Surrogate-model predictions

Formula & Symmetry & Case & Functional & Remark & Result \\
\hline
zinc-blende AlAs & - & Se on the As sublattice paired with a single Te atom replacing As at nearest-neighbour distance & surrogate HSE06 & - & charge-conserving binding energy for Se_As(+1) + Te_As(+1) + 2 e⁻ → Se_As–Te_As(0) -0.17 eV \\
α-quartz SiO2 & P3221 & Fe in place of one Si atom paired with Sn in place of one Si atom & ML-predicted HSE06 & - & energy lowering upon pairing, Fe_Si(0) + Sn_Si(0) → Fe_Si–Sn_Si(0) 0.18 eV \\
polar orthorhombic HfO2 & - & La on Hf's site next to Na on Hf's site & ML-estimated HSE06 & - & complex binding energy with E_F at the conduction band's bottom -0.3 eV \\
tetragonal ZrO2 & - & Si_Zr with a neighbouring V_Zr in charge state -4 & ML-HSE06 & - & long-range migration barrier 3.58 eV \\
litharge-type SnO & - & In_Sn-La_Sn pair & estimated HSE06 & - & binding energy (positive if they attract) (In_Sn(-1) + La_Sn(+1) → In_Sn–La_Sn(0)) 0.28 eV \\
HfZrO4 & Pc & substitutional Zn on the Hf sublattice paired with a H_i interstitial, an ordered alloy & ML-predicted HSE06 & - & binding energy of the complex formed via Zn_Hf(0) + H_i(+1) → Zn_Hf–H_i(+1) 0.66 eV \\
4H-SiC & - & Mg_Si-S_C pair & estimated HSE06 & - & fixed-charge binding energy for Mg_Si(-1) + S_C(+2) → Mg_Si–S_C(+1) 1.86 eV \\
wurtzite AlN & P63mc & Fe occupying one Al site next to Mg on the Al sublattice & estimated HSE06 & shallow levels aren't counted & +1/0 charge-state transition energy above the VBM 0.17 eV \\